Estimated by a model fitted to DFT

Crystal	System	Functional	Remark	Result
zircon (ZrSiO₄)	tungsten-niobium pair (W_{Zr}–Nb_{Si})	ML-HSE	shallow levels aren't counted	transition level below conduction band (0/-1) 1.21 eV
monoclinic Ga₂O₃	sulfur-phosphorus pair (S_{O}–P_{Ga})	estimated HSE	-	binding energy (positive if they attract) (Fermi level at the host's own trapped hole's level) -1.83 eV
w-AlN	hafnium-cadmium pair (Hf_{Al}–Cd_{Al})	ML-predicted HSE	shallow levels aren't counted	transition level above valence band (+1/0) 0.44 eV
diamond cubic Si	nitrogen-ruthenium pair (Nᵢ–Ru_{Si})	estimated HSE	-	binding energy (positive if they attract) (Fermi level at mid-gap) 1.75 eV